Approximate values: calculated results with some random noise added.

Applied to F migration by the vacancy mechanism in Al2O3 (R-3c, corundum, on O's site, paired with a vacancy of O, charge +1) (remark: At the highest saddle the closed shell isn't the lowest electronic state), approximate DFT-HSE06 gives the energy of the highest-lying transition state in which the impurity atom moves as 4.78 eV.
The approximate HSE06 with spin–orbit coupling value of the ΔEv (first layer relative to the second layer) for Al₀.₂₅Ga₀.₇₅As₀.₆₂₅Sb₀.₃₇₅/In₀.₃₁₂₅Al₀.₆₈₇₅As₀.₈₁₂₅Sb₀.₁₈₇₅ on InP(001) is 0.28 eV.
Method: approximate DFT-HSE06; property: complex binding energy (positive means attraction) for (C_O–Si_In)⁺⁵ formed from C_O⁺⁴ + Si_In⁺¹; structure: a Si–C defect pair (Si_In–C_O) in bixbyite In₂O₃ (Ia3̄, #206) (remark: C_O–Si_In(+5) has rearranged away from the named sites; C_O–Si_In(+5) may not be converged; the host may rearrange around C_O(+4)); value: 0.9 eV.
As for As substituting for Si in plane 4 (site 1, 4 Si neighbors) at the a-Ti₀.₅₀Si₀.₅₀/Si interface, sample 14, the segregation energy relative to the bulk with approximate r2SCAN (VASP, relaxed, k points: 4) comes out at -0.55 eV.
For the barrier to long-range migration in three dimensions of Ta migration by the interstitial mechanism in Si (Fd-3m, diamond-cubic, charge +1, unpaired electrons: 2), approximate DFT-HSE06 yields about 2.46 eV.
The value we adopt for the approximate DFT-HSE06 metastable trap depth Ec − Et (+2/+1) of a N dopant on an O site (N_O) in periclase (MgO) is about 6.33 eV.
The short answer is that the approximate dielectric-dependent hybrid with spin–orbit coupling ΔEc (second layer relative to the first layer) for β-AlGaO3/β-Al1.25Ga0.75O3 on β-AlGaO3(010) is 0.1 eV.
For a Sc–Li defect pair (Sc_Al–Li_Al) in wurtzite AlN, the complex binding energy (positive means attraction) for (Li_Al–Sc_Al)⁻² formed from Li_Al⁻² + Sc_Al⁰ expected from approximate DFT-r2SCAN is about 0.2 eV.
In the case of S migration by the interstitial mechanism in Ga2O3 (C2/m, β-phase, charge 0), the migration energy barrier along the [0 1 0] direction from approximate DFT-r2SCAN is 0.87 eV.
Within approximate DFT-HSE06, the 2D migration barrier in the (0 0 1) plane for Siᵢ migration in rhombohedral Al₂O₃ (R3̄c, #167, corundum, neutral charge state) comes to about 2.14 eV.
If approximate r2SCAN with HSE06 band edges is used for a crystalline W₃YN₄/a-ZrO₂ gate stack, with 4.5 interfacial O atoms per nm² (remark: a learned potential made the glass; doubtful), the resulting p-type barrier height is about 3.76 eV.
[approximate DFT-HSE06] The complex binding energy (positive means attraction) for neutral defects for a N–Al defect pair (N_B–Al_B) in h-BN (P6₃/mmc, #194) is 0.28 eV.
Method: approximate DFT-r2SCAN; property: trap level Et − Ev (+8/+6); structure: a vacancy–C defect pair (V_O–C_O) in monoclinic ordered Hf₀.₅Zr₀.₅O₂ (Pc, #7, an ordered alloy) (remark: the host may rearrange around C_O–v_O(+8); C_O–v_O(+8) may not be converged; the host may rearrange around C_O–v_O(+6); C_O–v_O(+6) may not be converged); value: about 1.52 eV.
The approximate DFT-HSE06 number for the impurity segregation energy (interface minus bulk In₀.₅Ga₀.₅P) of an interstitial copper atom at the interface of In₀.₅Ga₀.₅P grown on (001)-oriented GaAs (1.56×10¹⁴ per cm²) is about 0.09 eV.
In this work, the partitioning energy (bulk AlAs minus bulk GaAs) for a substitutional Zn impurity (Al or Ga site) at the AlAs/GaAs(001) interface (1.56×10¹⁴ per cm²) at the approximate DFT-r2SCAN level is 0.23 eV.
The entry for substitutional C on the As site at the AlAs/GaAs(001) interface (1.56×10¹⁴ per cm²) records the approximate DFT-r2SCAN impurity segregation energy (interface minus bulk GaAs) as -0.52 eV.
Result for a Ta dopant on a Hf site (Ta_Hf) in orthorhombic HfO₂ (Pca2₁, #29) (remark: some electrons of Ta_Hf(-3) may be the host's own; some electrons of Ta_Hf(-4) may be the host's own), approximate DFT-HSE06 level, trap level Et − Ev (-3/-4): about 5.65 eV.
The ΔEv (first layer relative to the second layer) that approximate HSE06 with spin–orbit coupling assigns to CdS₀.₂₅Se₀.₅₆₂₅Te₀.₁₈₇₅/MgSe₀.₈₇₅Te₀.₁₂₅ on GaSb(001) is 0.62 eV.
